Estimated by a model fitted to DFT

ML-predicted r2SCAN+rVV10 gives ZrTe(11$\bar{2}$0) [P$\bar{6}$m2] covered by CuAl(10$\bar{1}$) [C2/m] an interfacial work of separation of 1.9 J/m2.